Within ML-r²SCAN, amorphous Zn-Si-Te-O (cation ratio Zn:Si:Te = 50:32:18) (remark: a learned potential made the glass) is found to have a static relative permittivity ε_r of 9.8.
Within ML-r²SCAN, Zr14Ga5Ge2Au7C7(10-13) in P3m1 is found to have a work function φ of 3.89 eV.
a CuAu(101) coating on orthorhombic perovskite-type LaScO3(010) was studied in ML-r²SCAN+rVV10 with HSE06 band edges, where its Φ_Bn equals 3.55 eV.
the HfOs–SiGe(110) interface was studied in ML-r²SCAN with HSE06 band edges (remark: this method failed a lab check), where its Φ_Bn equals 0.52 eV.
amorphous Ta-Si-Sc-O (cation ratio Ta:Si:Sc = 63:33:4) was studied in ML-r²SCAN (remark: a learned potential made the glass), where its static relative permittivity ε_r equals 11.6.
Within ML-RPBE, the (010) surface of BaGdAgSeS2 in Cmcm is found to have a DFT (RPBE) adsorption energy for H* of 1.06 eV.
Within ML-r²SCAN, ordered Ba0.5Sr0.5CaYCu6 in Cmmm is found to have a modulus of elasticity in shear of 21.1 GPa.
amorphous Al-Si-B-Bi-O (cation ratio Al:Si:B:Bi = 36:27:23:14) was studied in ML-r²SCAN+rVV10 (remark: a learned potential made the glass), where its elastic modulus (E) equals 66 GPa.
the orthorhombic AlInN2(010) [wurtzite (10-10)]/orthorhombic perovskite BaTiO3(100) interface was studied in ML-r²SCAN+rVV10 with HSE06 band edges, where its band offset VBM(film) − VBM(substrate) equals 1.14 eV.
Mn on In's site in InNbO4 in P2/c was studied in ML-r²SCAN with HSE06 band edges (remark: further charges may be stable), where its trap level E_t − E_v (0/1-) equals 3.05 eV.
Within ML-r²SCAN+rVV10 with HSE06 band edges, the orthorhombic CrSBr(001)/cubic LiCl(100) interface, lattice match 2 is found to have a band offset VBM(film) − VBM(substrate) of 0.87 eV.
A N substitutional on S in NiAgSbS3 in P212121 (in the growth limit that most favours this defect) was studied in ML-r²SCAN with HSE06 band edges (remark: further charges may be stable), where its midgap formation energy equals 2.88 eV.